# ML estimates for real and hypothetical materials

When the VN(100)–PtSe2 monolayer interface is calculated with ML-r²SCAN+rVV10, the unrelaxed work of separation is 0.81 J/m².
We ran ML-r²SCAN+U+rVV10 on the (010) facet of monoclinic nickel(III) oxide (Cc, monoclinic) and found that its ionization energy is 6.32 eV.
When cubic Pd2SnPb (Fm-3m, cubic) is calculated with ML-r2SCAN, the formation energy is -0.32 eV per atom.
When a CuAl(001) [C2/m]/AgGaSe2(101) [I-42d] Schottky contact is calculated with ML-r²SCAN+rVV10 with HSE06 band edges (remark: this method failed a lab check), the electron barrier is 0.30 eV.
When the (001) surface of Cu2SiO4 (P4122) is calculated with ML-r2SCAN, the surface energy is 1.04 J/m².
When a neutral missing N atom (v_N) in trigonal Tb2ScN3 (P-3m1, trigonal) (N-rich) is calculated with ML-r2SCAN, the formation energy is 2.60 eV.
When a WB/ZnO(0001) Schottky junction is calculated with ML-r2SCAN, the interface energy is 1.34 J/m².
When NbIr on O-terminated diamond(110) is calculated with ML-r2SCAN, the interface energy is -1.72 J/m².
When the Nb–Ba antisite pair in tetragonal Ba5Nb3VO15 (I-4m2, tetragonal) (charge: 0) is calculated with ML-r2SCAN, the energy to exchange two nearby atoms is 4.26 eV.
We ran an ML model of the study of a defect (r²SCAN, against HSE06's band edges) on Zn on Si's site in SiC (P63mc) (remark: further charges may be stable) and found that its defect's formation energy in mid-gap, under the growth that favours it is 3.46 eV.
When S vacancy in Ag2Al2Te3S (C2) (in the growth that favours it most) is calculated with ML-r²SCAN with HSE06 band edges (remark: further charges may be stable), the formation energy with Fermi level in mid gap is 1.53 eV.
We ran ML-r²SCAN+rVV10 on the Ti(10-10)–PtS2 monolayer interface and found that its unrelaxed work of separation is 6.89 J/m².
We ran ML-r²SCAN with hybrid band edges on amorphous Y0.9Hf0.1O1.13N0.28 on InSb (remark: a learned potential made the glass; this method failed a lab check) and found that its electron barrier is 2.63 eV.
We ran ML-r2SCAN on glassy HfO2–ZrO2–Ta2O5 (52.7 mol% HfO2, 39.8 mol% ZrO2, 7.5 mol% Ta2O5) (remark: a learned potential made the glass) and found that its static dielectric constant is 21.0.
When tetragonal lanthanum chromate(V) (I41/a, tetragonal) (at 300 kelvin) is calculated with ML-r²SCAN+U, the isotopically pure lattice thermal conductivity is 3.9 W/(m K).
We ran ML-r²SCAN with HSE06's shift on glassy SiO2–La2O3–Ta2O5–TiO2 (74.7 mol% SiO2, 15.1 mol% La2O3, 5.4 mol% Ta2O5, 4.8 mol% TiO2) (remark: a learned potential made the glass; this method failed a lab check) and found that its predicted Tauc gap is 5.13 eV.